Ba14Sc2TaCu7S26 in Immm, No. 71 was studied in ML-r2SCAN+rVV10, where its width of the photon-energy range with hyperbolic dispersion equals 0.431 eV.

Au2ZnPt intermetallic in P4/mmm, No. 123 was studied in ML-r2SCAN, where its longitudinal wave speed cL equals 3.77 km s⁻¹.